* crystalline Mo3VC4 deposited on ZrO2: ML-r2SCAN (remark: a learned potential made the glass; this method failed a lab check) effective workfunction Φ_eff 4.2 eV